1. tetragonal GeO2(100)/AgBr(100): ML-r2SCAN+rVV10 with HSE06 band edges band offset VBM(GeO2) − VBM(AgBr) -3.4 eV